Values estimated by a neural network for materials that may not exist (not calculations).

HfMoO5 in P41212, (100) surface by ML-r²SCAN+rVV10 -> IP 8.09 eV
β-Al0.75In0.5Ga0.75O3–β-Al1.25In0.25Ga0.5O3 heterointerface (substrate: β-AlGaO3(−201)) by an ML model of a dielectric-dependent hybrid with spin–orbit coupling (remark: this method failed a lab check) -> valence band offset (first layer relative to the second layer) 0.46 eV